Estimated by a model fitted to DFT

Crystal & Space group & Case & Theory & Result \\
\hline
wurtzite GaN & - & hafnium on the gallium site paired with iron at an interstitial site (Hf_Ga–Fe_i) & ML-estimated HSE06 & E_bind for Fermi level at the valence band maximum (isolated defects minus complex) -1.07 eV \\
monoclinic HfO2 & P2_1/c, monoclinic & lutetium on the hafnium site paired with molybdenum on the hafnium site (Lu_Hf–Mo_Hf) & ML-predicted HSE06 & E_bind for Lu_Hf⁻ + Mo_Hf⁻ → (Lu_Hf-Mo_Hf)²⁻ (isolated defects minus complex) -0.21 eV \\